Co₄₁Fe₃₇B₁₉Ta₃ amorphous alloy | ML-r²SCAN (remark: a learned potential made the glass) | material density: 8.38 g/cm3
Fm-3m Ni(100) on F-43m GaAs(110) | ML-r2SCAN+rVV10 with HSE06 band edges (remark: this method failed a lab check) | Ec − EF at the interface: 0.57 eV
Co2SnAlAsO8 (C2, No. 5), (100) surface | ML-r²SCAN | γ_surf: 0.94 J m⁻²
CuPtS2 (Pnnm), (010) surface | ML-r2SCAN+rVV10 | workfunction: 5.61 eV
crystalline AlIr on amorphous HfSiO4 with 7 O/nm² between them | ML-r²SCAN (remark: a learned potential made the glass) | work per unit area to separate the interface without relaxation: 2.31 J m⁻²
In0.9375Ga0.0625As0.9375Sb0.0625/AlSb heterostructure on InP(110) | ML-HSE06+SOC (remark: this method failed a lab check) | VBM of In0.9375Ga0.0625As0.9375Sb0.0625 relative to AlSb: -0.23 eV
GaTaB glass (atomic ratio Ga:Ta:B = 80:8:12) | ML-r²SCAN (remark: a learned potential made the glass) | material density: 6.99 g/cm3
Ba3Sr6Sn7Te5Se3 (C2), (20-1) surface | ML-r2SCAN+rVV10 | γ_surf: 0.52 J m⁻²
amorphous Si12.1Mg9.8Ti8.3Al7.6O62.1 | ML-r²SCAN (remark: a learned potential made the glass) | estimated E_gap (incl. tail states): 3.25 eV
AuVF8 (C2/m, No. 12) | ML-HSE06 | estimated band-gap energy: 3.52 eV
KLi2As (Pmmn, No. 59) | ML-r²SCAN (remark: without LO-TO splitting) | highest optical phonon frequency at Γ: 454 cm⁻¹
InSrAg glass (atomic ratio In:Sr:Ag = 54:32:14) | ML-r2SCAN+rVV10 (remark: a learned potential made the glass) | elastic modulus: 37.6 GPa
NaSr9Cr5As6S26 (C2/c, No. 15), (111) surface, from the bulk band edges | ML-HSE06 | ionization energy: 5.23 eV
LiSc2TaO6 (R3, No. 146) | ML-HSE06 | estimated band-gap energy: 5.97 eV
Gd2WO6 (R3, No. 146) | ML-HSE06, on the structure from r2SCAN | optical dielectric constant: 4.22
amorphous Te18.8Zn14.9Hf4.6O61.7 | ML-r2SCAN+rVV10 (remark: a learned potential made the glass) | elastic modulus: 60 GPa
CsSbH2Cl8 (P-1, No. 2), molybdenum atom occupying an antimony lattice site (Mo_Sb) | ML-DD-RSH-CAM (remark: further charges may be stable) | ε(+1/0) − Ev: 1.50 eV
LaY3Ga4O12 (P-1, No. 2), (-113) surface | ML-r²SCAN | ionization energy: 6.41 eV
Fm-3m BaSe(100) covered by R-3m KErS2(10-14) | ML-r2SCAN+rVV10 (remark: this method failed a lab check) | ideal work of separation (W_sep): 0.59 J m⁻²
F-43m ZnSe(110) covered by P63/mmc GaSe(0001) | ML-r2SCAN+rVV10 (remark: this method failed a lab check) | ideal work of separation (W_sep): 0.21 J m⁻²
Y4Ta3In3Ni (F-43m, No. 216) | ML-r²SCAN | compression modulus: 91 GPa
Pa2TlV3Se2SO10 (P-1, No. 2) | ML-r²SCAN | r2SCAN electronic dielectric constant: 5.68
LiCaAs (F-43m, No. 216), (100) surface | ML-r2SCAN+rVV10 | ionization energy: 3.55 eV
Cs4OI2 (I41/amd, No. 141) | ML-r²SCAN | r2SCAN electronic dielectric constant: 3.02
monolayer MoSi2N4 on Mo(111) | ML-r2SCAN+rVV10 with HSE06 band edges (remark: this method failed a lab check) | Ec − EF at the interface: -0.05 eV
Br in the Cu matrix (T = 550 K) | ML-r²SCAN | ΔG_seg (bulk → GB): -1.14 eV
CaSc2O(BO3)2 (R-3c, No. 167) | ML-r²SCAN | r2SCAN electronic dielectric constant: 3.23
Cmc21 Bi2SiO5(110) on P-3c1 Mg4Ta2O9(0001) | ML-r2SCAN+rVV10 with HSE06 band edges | VBM of Bi2SiO5 relative to Mg4Ta2O9: 0.62 eV
Ba2Au7Al12 (P-6, No. 174) | ML-r²SCAN | compression modulus: 92 GPa
AlVSn2 (P42/mnm, No. 136), (101) surface | an ML model of the study of adsorption in HSE06 (starting from r2SCAN's structures) | H adsorption energy (HSE06): -0.41 eV
amorphous Si21.3Zr12O66.7 | ML-r²SCAN (remark: a learned potential made the glass) | static dielectric constant: 7.8
MgBe4Zn4P6 (Pmn21, No. 31) | ML-r²SCAN (remark: without LO-TO splitting) | highest optical phonon frequency at Γ: 534 cm⁻¹